Approximate values from a learned model for possibly hypothetical materials (not calculations):

Crystal & Space group & Case & Functional & Remark & Result \\
\hline
orthorhombic Cr1 Mg1 O3 & No. 63 & - & ML-HSE06 hybrid DFT & - & ion-clamped dielectric constant 5.7 \\
glassy As₂₀In₈₀ & - & - & ML-r²SCAN+rVV10 & a learned potential made the glass & modulus of elasticity in tension 42 GPa \\
triclinic C1 Cu2 Se3 & No. 2 & - & ML-r²SCAN, quasi-harmonic to first order & - & average linear CTE at 300 K (r2SCAN) 18 ×10⁻⁶ K⁻¹ \\
triclinic H₁₄C₁₄BrN₈Cl & No. 2 & - & ML-r²SCAN and r²SCAN+rVV10 & - & ion-clamped dielectric constant 3.0 \\
DySbO4 & P2/c & O migration by the vacancy mechanism, charge: -2, path: the easiest & ML-r²SCAN on a learned potential's paths & - & barrier height for migration 0.8 eV \\
trigonal Co2 Cu1 Ni2 Pd1 & No. 164 & - & ML-r2SCAN meta-GGA & - & B_0 199 GPa \\
ZrReB & P-62m & - & ML-r2SCAN meta-GGA & - & intrinsic resistivity at 300 K 47 μΩ·cm \\
triclinic Ag1 Ba1 S1 Sc1 Se2 & No. 2 & at a temperature of 300 K & ML-r²SCAN+rVV10 & - & isotope-pure lattice thermal conductivity (LTC) 1.4 W/(m K) \\
tetragonal B1 Fe2 La1 Si1(001) surface & No. 107 & - & ML-r2SCAN meta-GGA & - & workfunction 1.9 eV \\
triclinic Fe1 Mn1 O1 Se1(010) surface & No. 2 & from the bulk band edges & ML-r2SCAN meta-GGA & - & valence band maximum below the vacuum level 4.7 eV \\
tetragonal Nd2 S4 Sn1 & No. 122 & - & ML-r2SCAN meta-GGA & - & electron effective mass 0.6 m_0 \\
Mo3Am2O10 & C2/m & - & ML-HSE06 hybrid DFT & - & predicted energy gap 0.1 eV \\
32.5Al₂O₃-34.4SiO₂-33.1SnO₂ glass (mol%) & - & - & ML-r2SCAN meta-GGA & a learned potential made the glass & static relative permittivity 9 \\
monoclinic Au2 O3 V1 & No. 15 & - & ML-HSE06 hybrid DFT & - & predicted energy gap 1.0 eV \\
orthorhombic Al3 Au9 Ga1 La2 Y5 & No. 25 & - & ML-r2SCAN meta-GGA & - & shear modulus G 31 GPa \\
triclinic C₈H₁₂FNO₄Se & No. 2 & - & ML-r²SCAN+rVV10 & - & predicted energy gap 3.9 eV \\